crystal; symmetry; system; functional; remark; result
(110) Pu2GeO6 surface; P2/m; -; ML-r2SCAN meta-GGA; -; ionization potential (IP) 5.68 eV
lanthanum palladium phosphide (LaPd4P2); I-43m; -; ML-r2SCAN meta-GGA; -; intrinsic resistivity at 300 K 103 μΩ·cm
TiBr2F; Immm; -; ML-r2SCAN+U; -; CBM effective mass 2.13 m₀
cesium potassium neptunium oxide (CsK2Np2O7); Amm2; (011)-oriented surface, from the bulk band edges; ML-HSE06 hybrid DFT; -; ionization potential (IP) 4.75 eV
CdGe2O2I2 homobilayer; -; -; ML-r2SCAN+rVV10; this method failed a lab check; work of separation 0.252 J/m2
(010) KMnV2Ge2O9 surface; Cmm2; from the bulk band edges; ML-r2SCAN+U; -; ionization potential (IP) 3.63 eV
ThPo7O16; Fm-3m; at 300 K; ML-r2SCAN+U; -; lattice thermal conductivity without isotope scattering 1.92 W/(m·K)
largely disordered Ni3Ti on amorphous Al2O3; -; -; ML-r2SCAN meta-GGA; "a learned potential made the glass; this method failed a lab check"; EWF 4.13 eV